Surrogate-model predictions

tetragonal CoZr11 (space group No. 141), (116)-oriented surface
functional: ML-r²SCAN
surface energy per unit area: 1.75 J/m²

orthorhombic O6PoWZn (space group No. 18)
functional: ML-HSE
predicted bandgap energy: 4.06 eV